Estimated by a model fitted to DFT

ML-r²SCAN+rVV10 gives NbRh₃(100) on a nickel monoboride (110) substrate a work of separation of 4.2 J m-2.
ML-r²SCAN+rVV10 gives diplatinum silicide (100) on a ScRh₃(100) substrate a work of separation of 3.8 J m-2.
ML-r²SCAN+rVV10 gives Ta(110) on LiGaO2(100) (β-NaFeO2 structure) (remark: this method failed a lab check: a work of adhesion's change between two substrates) a work of separation of 2.6 J m-2.
ML-r²SCAN+rVV10 gives Fm-3m Pd(111) on P63/mmc Ru(10-10) a work of separation of 4.7 J m-2.
ML-r²SCAN+rVV10 gives P63/mmc Tl(0001) on Fdd2 Y3Ge5(001) a work of separation of 1 J m-2.
ML-r²SCAN+rVV10 predicts that Ru₅Si₃(110) on a rubidium chloride (110) substrate (remark: this method failed a lab check: work of separation) has a work of separation of 0.6 J m-2.
ML-r²SCAN+rVV10 predicts that Fm-3m Co2MnGa(110) on Fd-3m ZnGa2O4(110) (remark: this method failed a lab check: work of separation) has a work of separation of 2 J m-2.
ML-r²SCAN+rVV10 gives δ-NbN(100) on a NaRhO₂(0001) substrate (remark: this method failed a lab check: work of separation) a work of separation of 0.5 J m-2.
ML-r²SCAN+rVV10 predicts that Ti₃InN(111) on a SrTl(111) substrate has a work of separation of 2.2 J m-2.
ML-r²SCAN+rVV10 gives P4/mmm TaRu(101) on R-3c LaCuO3(11-20) a work of separation of 5.4 J m-2.
ML-r²SCAN+rVV10 gives Fm-3m CaF2(110) on P-4m2 Si3Ge(112) [diamond structure (110)] a work of separation of 1 J m-2.
ML-r²SCAN+rVV10 gives titanium diselenide (0001) on a mercuric iodide (001) substrate (remark: this method failed a lab check: work of separation) a work of separation of 0.2 J m-2.
ML-r²SCAN+rVV10 predicts that Pnnm Zr2Se(100) on Cmmm Nb5B6(010) has a work of separation of 2.8 J m-2.
ML-r²SCAN+rVV10 predicts that Fm-3m Pd(111) on P63/mmc LiO(0001) (remark: this method failed a lab check: work of separation) has a work of separation of 1.1 J m-2.
ML-r²SCAN+rVV10 predicts that P3112 V6C5(0001) on P63/mmc Re(0001) has a work of separation of 5.9 J m-2.
ML-r²SCAN+rVV10 gives ruthenium(0001) on a NaInSe₂(011̄2) substrate (remark: this method failed a lab check: work of separation) a work of separation of 2 J m-2.
ML-r²SCAN+rVV10 predicts that Co₂FeSi(111) on a neodymium oxide (0001) substrate (remark: this method failed a lab check: work of separation) has a work of separation of 2.4 J m-2.
ML-r²SCAN+rVV10 gives P6/mmm MgB2(10-11) on Ia-3 Mg3P2(110) (remark: this method failed a lab check: work of separation) a work of separation of 1.6 J m-2.
ML-r²SCAN+rVV10 gives ZrMo₂(111) on a nickel nitride (0001) substrate a work of separation of 5.3 J m-2.
ML-r²SCAN+rVV10 predicts that Hf₂Ge(101) on a cadmium silicon arsenide (110) substrate (remark: this method failed a lab check: work of separation) has a work of separation of 1.8 J m-2.
ML-r²SCAN+rVV10 gives cobalt disilicide (110) on a LaZn₅(0001) substrate a work of separation of 2.7 J m-2.
ML-r²SCAN+rVV10 gives cadmium fluoride (111) with a magnesium(0001) overlayer (remark: this method failed a lab check: a work of adhesion's change between two substrates) a work of separation of 1.7 J m-2.
ML-r²SCAN+rVV10 predicts that thorium monotelluride (110) on a potassium(100) substrate has a work of separation of 0.5 J m-2.
ML-r²SCAN+rVV10 gives hexagonal cadmium selenide (112̄0) on a potassium iodide (110) substrate a work of separation of 0.3 J m-2.